Estimated by a model fitted to DFT

hexagonal Ru (10-10)/orthorhombic CoGe2 (201) by ML-predicted r2SCAN+rVV10 -> interface separation energy 3.92 J m⁻²
R-3m LaCuO2(11-20) on P-1 HfZrO4(110) [baddeleyite (110)] by ML-predicted r2SCAN+rVV10 -> interface separation energy 1.58 J m⁻²
cubic YPd3 (111)/TaN (10-11) (P-6m2) by ML-predicted r2SCAN+rVV10 -> interface separation energy 3.57 J m⁻²
V(110) on MoO2(010) (tugarinovite structure) by ML-predicted r2SCAN+rVV10 (remark: this method has passed no lab check, and failed one on pairs that react) -> work of interfacial separation per unit area 4.65 J m⁻²
α-MoB (001)/tetragonal SrGa4 (112) by ML-predicted r2SCAN+rVV10 -> interface separation energy 2.57 J m⁻²
cubic TaN (100)/orthorhombic HfSi2 (010) by ML-predicted r2SCAN+rVV10 -> interface separation energy 2.7 J m⁻²
α-MoGe2 (001)/tetragonal TiSb2 (101) by ML-predicted r2SCAN+rVV10 -> interface separation energy 2.25 J m⁻²
Pm-3m TbZn(110) on Imm2 SrSi6N8(100) by ML-predicted r2SCAN+rVV10 (remark: this method failed a lab check: work of separation) -> interface separation energy 2.55 J m⁻²
Pnma BaCO3(100) on R-3c GaF3(11-20) by ML-predicted r2SCAN+rVV10 -> interface separation energy 1 J m⁻²
orthorhombic MgSiN2 (010)/HfO2 (010) (Pbca) by ML-predicted r2SCAN+rVV10 -> interface separation energy 4.08 J m⁻²
L21 Co2MnAl (110)/monoclinic ZrTe3 (001) by ML-predicted r2SCAN+rVV10 -> interface separation energy 1.76 J m⁻²
Cmcm TiSi2(010) on P-3m1 SrMg2N2(10-11) by ML-predicted r2SCAN+rVV10 (remark: this method failed a lab check: work of separation) -> interface separation energy 1.68 J m⁻²
Cmcm Pd3S(001) on P6/mmm NbB2(0001) by ML-predicted r2SCAN+rVV10 -> interface separation energy 4.2 J m⁻²
cubic CoGa (110)/cubic PrB6 (111) by ML-predicted r2SCAN+rVV10 -> interface separation energy 2.11 J m⁻²
cubic ScB12 (110)/orthorhombic CaTiO3 (100) by ML-predicted r2SCAN+rVV10 (remark: this method failed a lab check: work of separation) -> interface separation energy 2.63 J m⁻²
hexagonal Ti2AlC (0001)/L10 NbIr (100) by ML-predicted r2SCAN+rVV10 -> interface separation energy 5.37 J m⁻²